Surrogate-model predictions

ML-HSE06 run on wurtzite GaN (space group P63mc), substitutional Y on the Ga site paired with Zn at a site normally held by Ga at nearest-neighbour distance (remark: shallow levels aren't counted) finished: thermodynamic 0/-1 level above the valence band = 0.4 eV